ML-r2SCAN+rVV10 predicts that the (11-20) surface of SnBiSb2 (R3m) has a work function Φ of 4.34 eV.

ML-r2SCAN gives a (10-10)-oriented Mg3Ni surface (P63cm) a work function Φ of 3.52 eV.

ML-r2SCAN gives the (100) surface of Mg4HfIn5 (P4/mmm) a work function Φ of 3.92 eV.

ML-r2SCAN gives a (001)-oriented ZrGa2 surface (Imma) a work function Φ of 3.98 eV.